# Values estimated by a neural network for known or invented materials (not calculations)

Calculations on Nb3PoBr7 (P3m1) with ML-HSE06 hybrid DFT yield a predicted E_g of 1.4 eV.

Calculations on C₄H₂₁NO₆ (P2₁/m, #11) with ML-HSE06 hybrid DFT yield a predicted E_g of 6.9 eV.

With ML-HSE06 hybrid DFT, we obtain for WV₇N₈ (Fm3̄m, #225) a predicted E_g of 0.0 eV.

Calculations on Mg₃Sr₂O₅ (P4̄n2, #118) with ML-HSE06 hybrid DFT yield a predicted E_g of 4.4 eV.

With ML-HSE06 hybrid DFT, we obtain for AgMgSb (I4̄c2, #120) a predicted E_g of 0.1 eV.

Calculations on NiHf15O32 (P1) with ML-HSE06 hybrid DFT yield a predicted E_g of 2.3 eV.

Calculations on IrGa₃Sr₄S₁₂ (P4/m, #83) with ML-HSE06 hybrid DFT yield a predicted E_g of 1.2 eV.

Calculations on Ni₅Sb₂Te₂ (C2/m, #12) with ML-HSE06 hybrid DFT yield a predicted E_g of 0.0 eV.

With ML-HSE06 hybrid DFT, we obtain for K4Li10U3F24 (Pnma) a predicted E_g of 1.6 eV.

With ML-HSE06 hybrid DFT, we obtain for KOCN (Pbcm, #57) a predicted E_g of 6.3 eV.

Calculations on MgHg8Cd7Se16 (C2/m) with ML-HSE06 hybrid DFT yield a predicted E_g of 0.8 eV.

With ML-HSE06 hybrid DFT, we obtain for WMo₂Hg₂O₉ (P2₁/c, #14) a predicted E_g of 2.2 eV.

With ML-HSE06 hybrid DFT, we obtain for Ga₅Nb₃Ta₂O₂₀ (C2/m, #12) a predicted E_g of 4.3 eV.

With ML-HSE06 hybrid DFT, we obtain for Mo₃VCs₂SeBr₁₂ (P3m1, #156) a predicted E_g of 1.9 eV.

Calculations on Si₃B₂₂C₄ (P1, #1) with ML-HSE06 hybrid DFT yield a predicted E_g of 2.5 eV.

With ML-HSE06 hybrid DFT, we obtain for SrZn2F6 (P-31m) a predicted E_g of 7.1 eV.